At the ML-DFT (r2SCAN) level, tetragonal In5Ge2Si (space group I4/mcm, tetragonal) (remark: probably metallic, and in good metals electrons carry most of the heat) shows a κ_L,min of 0.379 W/mK.

According to ML-DFT (r2SCAN), tetragonal PrPt3C (space group P4mm, tetragonal) (remark: probably metallic, and in good metals electrons carry most of the heat) has a κ_L,min of 0.701 W/mK.

According to ML-DFT (r2SCAN), hexagonal La2HfNbP2 (space group P-6m2, hexagonal) (remark: probably metallic, and in good metals electrons carry most of the heat) has a κ_L,min of 0.687 W/mK.

According to ML-DFT (r2SCAN), TiCoPtGa (space group F-43m) (remark: probably metallic, and in good metals electrons carry most of the heat) has a κ_L,min of 0.99 W/mK.

According to ML-DFT (r2SCAN), trigonal ZrCuSb2 (space group P-3, trigonal) (remark: probably metallic, and in good metals electrons carry most of the heat) has a κ_L,min of 0.609 W/mK.

According to ML-DFT (r2SCAN), trigonal Sr2LaGa2Pd2Rh2 (space group P-3m1, trigonal) (remark: probably metallic, and in good metals electrons carry most of the heat) has a κ_L,min of 0.489 W/mK.

At the ML-DFT (r2SCAN) level, monoclinic MnIr3Cu2 (space group P2/m, monoclinic) (remark: probably metallic, and in good metals electrons carry most of the heat) shows a κ_L,min of 1.01 W/mK.

At the ML-DFT (r2SCAN) level, tetragonal NiRuSn4 (space group I422, tetragonal) (remark: probably metallic, and in good metals electrons carry most of the heat) shows a κ_L,min of 0.761 W/mK.

At the ML-DFT (r2SCAN) level, orthorhombic Ba6AuZn5 (space group Cmmm, orthorhombic) (remark: probably metallic, and in good metals electrons carry most of the heat) shows a κ_L,min of 0.324 W/mK.

At the ML-DFT (r2SCAN) level, hexagonal SrY2Cu6 (space group P6/mmm, hexagonal) (remark: probably metallic, and in good metals electrons carry most of the heat) shows a κ_L,min of 0.585 W/mK.

At the ML-DFT (r2SCAN) level, monoclinic Dy2Mg3Ta2SbC6 (space group Pm, monoclinic) (remark: probably metallic, and in good metals electrons carry most of the heat) shows a κ_L,min of 1.13 W/mK.

According to ML-r²SCAN+rVV10, triclinic PdPAs4 (space group P-1, triclinic) (remark: probably metallic, and in good metals electrons carry most of the heat) has a κ_L,min of 0.520 W/mK.